## As1 Ca1 Ga1 Li1 S1 [P1̄]
ML-r2SCAN results
mh: 0.60 m0

## Ba1 Li2 Se4 Ti1 [I4̄2m]
ML-r2SCAN+rVV10 results
mh: 0.89 m0